Wherever a method is named below, the value is a machine-learned estimate of what it would give, not a calculation or measurement. Some random noise has been added.

We consider interstitial cobalt at the interface between Al and Si (110) (remark: an idealized interface), for which the estimated r²SCAN best-site segregation energy is -2.3 eV.
When substitutional beryllium on the Si site at the interface between Al and SiGe (110) (remark: an idealized interface) is treated with estimated r²SCAN, the interfacial dopant segregation energy is about -0.8 eV.
As for a complex of an interstitial O atom and an interstitial Ta atom in zinc(II) selenide, the Eb for neutral pair from neutral constituents (positive if bound) with estimated HSE comes out at 3.8 eV.
If estimated HSE is used for Bi on O's site next to C on O's site in theta-Al2O3 (C2/m), the resulting pair binding energy (positive = bound) for neutral pair from neutral constituents is about 1.2 eV.
In the estimated r²SCAN description of the Sb (0001)/La2O3 (0001) junction incorporating fluorine at an areal density of 4.2 nm^-2 (remark: not checked against measurements), the relaxed film-substrate work of separation is 0.8 J/m².
